Machine-learning estimates, not calculations

surrogate r²SCAN+rVV10 predicts that P42/nmc ZrO2(100) on P-4m2 AlInAs2(100) [zincblende (110)] has an interface separation energy of 1 J/m^2.

surrogate r²SCAN+rVV10 predicts that bcc Nb(110) on tetragonal BaO₂(001) (remark: this method failed a lab check: work of separation) has an interface separation energy of 5.61 J/m^2.